Machine-learning estimates for materials that may not exist (not first-principles results).

Calculations on C$_2$H$_7$ClN$_4$Se (P$\bar{4}$2$_1$m, No. 113) with ML-r2SCAN+rVV10 shifted to the HSE06 gap yield a Δn(589 nm) of 0.185. With ML-r2SCAN shifted to the HSE06 gap, we obtain for InRb$_2$SbSr$_8$Te$_{13}$ (P$\bar{1}$, No. 2) a Δn(589 nm) of 0.26.